formula	symmetry	system	theory	E_vac − E_VBM [eV]
Rb2AuPO4	Cc	(010) surface	ML-r²SCAN	4.14
Ca2NiWO6	Fm-3m	(111) surface	ML-r²SCAN+U	5.04
NaSbN₂	I4̄2d, tetragonal	(110) surface	ML-r²SCAN+rVV10	5.06
Na₂CdSnTe₄	C2/m, monoclinic	(001) surface	ML-r²SCAN+rVV10	4.33